monoclinic Tl4O(CO3) in Cm, Mg at the O position, at the allowed chemical potentials that minimize its formation energy / ML-r²SCAN with HSE06 band edges (remark: further charges may be stable) / formation energy with Fermi level in mid gap 3.57 eV
Ni2GaGe in Pmm2, Ge and Ga on each other's sites, charge: 0 / ML-r²SCAN / energy to exchange two nearby atoms 0.11 eV
ML PtS2 contacted by Sc(0001) / ML-r²SCAN+rVV10 / unrelaxed work of separation 5.45 J/m²
Ba(110) on YF3(001) (β-YF3 structure) / ML-r²SCAN+rVV10 with HSE06 band edges / electron barrier 2.21 eV
amorphous Sn0.47Hf0.42P0.07La0.04O2.02 / ML-r²SCAN+rVV10 (remark: a learned potential made the glass) / Young's modulus 123 GPa
monoclinic Lu2O2(TeO3) in P2_1/c / ML-r²SCAN+rVV10 / formation energy -2.91 eV per atom
CuPd(110) in contact with LaPO4(010) (monazite type) / ML-r²SCAN+rVV10 with HSE06 band edges / electron barrier 3.98 eV
rhombohedral CaSnSe3 in R-3 / ML-r²SCAN+rVV10 / shear modulus 20.1 GPa
Lu5Ir3 in P63/mcm / ML-r²SCAN (remark: without LO-TO splitting) / highest zone-center phonon 196 cm⁻¹
rhombohedral CsRuO3(ClO3) in R-3m / ML-r²SCAN / estimated band gap 0.54 eV
hexagonal SmNb2Zn3 in P6/mmm, (10-11) face / ML-r²SCAN / surface energy 1.73 J/m²
film of PdGa on InAs(100) / ML-r²SCAN with HSE06 band edges (remark: this method failed a lab check) / electron barrier -0.31 eV
orthorhombic Be4NiO5 in Cmc2_1 / ML-HSE06 / electronic permittivity 3.30
cubic Ga3CuHg9Cl12O9 in P2_13 / ML-r²SCAN / hole mass 12.8 m_e
orthorhombic Te2SeO7 in Pmn2_1 / ML-r²SCAN and r²SCAN+rVV10 / static dielectric constant 14.2
cubic V6MnAl in Pm-3 / ML-r²SCAN / shear modulus 91 GPa